## Si2H2S3 (Pnma), P on S's site
an ML model of the study of a defect (r²SCAN+rVV10, against HSE06's band edges) results
remark: further charges may be stable
defect's formation energy in mid-gap, under the growth that favours it: 1.4 eV

## Ca2AgAs (Pnma)
ML-r²SCAN+rVV10 results
mean electron mass: 0.4 m_e

## Sr4MgGa (C2/c)
ML-r2SCAN results
shear modulus: 9 GPa

## a-Hf0.65Ti0.23Si0.12O2
ML-r²SCAN+rVV10 results
remark: a learned potential made the glass
Young's modulus: 132 GPa

## Zn5Si2Ge2Pt5 (Ima2)
ML-r2SCAN results
shear modulus: 38 GPa

## Ti6BeB2 (P31m)
ML-PBEsol results
energy of formation: -0.3 eV/atom

## AcMgB3O7 (Pn-3), at a temperature of 300 K
ML-r2SCAN results
isotopically pure lattice thermal conductivity: 4 W/(m K)

## Na3Li3Bi2Te3Se3 (P21)
ML-r²SCAN+rVV10 results
bulk modulus: 26 GPa

## In0.5625Al0.0625Ga0.375Sb/CdxMg1−xSe (x = 0.375) heterojunction on a (001) Zn0.25Cd0.75Se substrate
ML-HSE06+SOC results
remark: this method failed a lab check
electron barrier from the first layer into the second: -0.1 eV

## potassium tetrafluoromanganate(III) (P21/c)
ML-HSE06 results
electronic permittivity: 2.3

## Li2CuBN2 (P42/mnm)
ML-r2SCAN results
electronic permittivity by r2SCAN: 4.7

## C10H10BrNS (P-1)
ML-HSE06 results
estimated band gap: 3.8 eV

## Na2YAcS4 (P2/m)
ML-r²SCAN and r²SCAN+rVV10 results
electronic permittivity: 4.7

## Co3MnAs6 (P-3m1)
ML-r2SCAN results
shear modulus: 60 GPa

## InGaAs2 (001) with a TiH2 overlayer
ML-r²SCAN with HSE06 band edges results
remark: this method failed a lab check
electron barrier: -0.2 eV

## Tl (10-10)/HfSe2 monolayer junction
ML-r²SCAN+rVV10 results
unrelaxed work of separation: 0.5 J/m²

## InAlP2 (001) with a ScSn2 overlayer
ML-r²SCAN with HSE06 band edges results
remark: this method failed a lab check
electron barrier: 0.8 eV

## silicon oxide phosphate (R-3), Al_{Si} center
ML-DD-RSH-CAM results
remark: further charges may be stable
transition level above valence band (+1/0): 1.5 eV

## TiGe11N16 (Pm), carriers: electrons
ML-HSE06 with spin-orbit coupling where it matters, over all directions results
mean electron mass: 0.4 m_e

## double-layer Zr2PS2
ML-r²SCAN+rVV10 results
remark: this method failed a lab check
work of separation: 0.33 J/m²

## Y3Ni6In5 (Immm), V_{Ni}⁰ center, nickel-rich environment
ML-r2SCAN results
defect formation energy: 0.6 eV

## diamond (100) with a WB overlayer
ML-r2SCAN results
interface energy: 4.5 J/m²

## In4PS8 (F-43m)
ML-r²SCAN+D4 results
shear modulus: 11 GPa

## amorphous Sb65Bi9Se26
ML-r²SCAN+rVV10 results
remark: a learned potential made the glass
density: 6.1 g/cm³

## RaEuGdO4 (Pnma)
ML-r²SCAN0 results
electronic permittivity: 3.8

## Pbcn W2C (101) grown on Cmce Ga (001)
ML-r²SCAN+rVV10 results
remark: this method failed a lab check
work of separation: 3.4 J/m²

## amorphous As31Te53Se16
ML-r²SCAN+D3 results
remark: a learned potential made the glass
formation energy: 0.1 eV/atom

## Si (100) with a ScRh3 overlayer, with interfacial Bi
ML-r2SCAN results
interface energy: -1.0 J/m²

## C5H3NO3S (Pna21), (0 1 0) surface plane, from the bulk band edges
ML-HSE06 results
ionization energy: 6.9 eV

## CoTiO3 (R3c), at 300 K
ML-r2SCAN results
isotopically pure lattice thermal conductivity: 10 W/(m K)

## InZrTaO6 (P4bm), (1 1 0) surface plane
ML-r2SCAN results
ionization energy: 7.6 eV

## amorphous Si73Zr23B4 oxide
ML-r²SCAN+rVV10 results
remark: a learned potential made the glass
Young's modulus: 66 GPa